These notes report only estimates from a machine-learned model of what the named methods would give, not calculations or measurements. Some random noise has been added.

The table lists the estimated r2SCAN relaxed work of separation (impurity left on the energetically preferred surface) for an overlayer of Rh(111) on baddeleyite-type ZrO2(-111) with B impurities at 1.4e15 cm⁻² at the buried interface (remark: not checked against measurements) as 1.4 J/m².
Estimated r2SCAN film-substrate work of separation (including relaxation, with the impurity remaining on the surface where it is more stable) for Cu(001)/rock salt-type TaN(110) with 8.6 Cl atoms per square nanometre between film and substrate (remark: not checked against measurements): 0.7 J/m2.
Note that the estimated r2SCAN work of separation for an overlayer of Ir(111) on spinel-type ZnAl2O4(001) with C at a dose of 1.4e15 cm^-2 at the buried interface (remark: not checked against measurements) is 0.83 J/m².
With the estimated r2SCAN functional, the dopant segregation energy (positive if the dopant prefers the semiconductor interior to every interface site) for a single Nb interstitial where YIr meets Si(001) (remark: an idealized interface) works out to -1.44 eV.
Estimated r2SCAN predicts the interface segregation energy (lowest-energy interface site minus semiconductor bulk site) for a single Si atom replacing Ge at the buried interface of Sc3Si5-covered Ge(001) (remark: an idealized interface) to be about 0.1 eV.
Our estimated r2SCAN+rVV10 estimate of the separation energy per unit area (after relaxation, impurity kept on the side that minimizes the energy) for Pd(001) on Al2O3(11-20) (corundum structure) with 1.4e15 atoms/cm² of P where the two meet (remark: this method failed a lab check: a work of adhesion's change between two substrates) is 0.4 J/m².
Estimated r2SCAN dopant segregation energy (best interface site relative to the semiconductor interior, negative if the interface is preferred) for the Mg_Si substitutional defect at the boundary between SiGe(110) and a film of Yb (fcc) (remark: an idealized interface): about -2.68 eV.
